Estimated by a model fitted to DFT

Compound, Theory, Work of separation [J/m²]
Fd-3m LiGa(111) on P6/mmm LaGa2(0001), ML-estimated r2SCAN+rVV10, 2
Fdd2 PtF4 (110) covered by Fm-3m K2Te (111), ML-estimated r2SCAN+rVV10, 1.5
P-4m2 CdZnTe2 (100) [zincblende (110)] covered by I-42d CuInS2 (110), ML-estimated r2SCAN+rVV10, 0.4
Fd-3m LiGa(111) on P63/mmc Dy(10-10), ML-estimated r2SCAN+rVV10, 1.7